Predictions of a model fitted to DFT for possibly hypothetical materials (not calculations)

Sc$_2$Ir$_3$Zn (P$\bar{3}$m1)
functional: ML-DFT-r2SCAN
K$_0$: 193 GPa

Ag$_2$PdPuS$_4$ (P2/m)
functional: ML-DFT-r2SCAN
heat of formation: -0.8 eV per atom